Estimates, from a fitted model

Thanks — so Sr2Ru0.1Fe0.9O4 has an ML-estimated Debye temperature Θ_D of 440 K, right?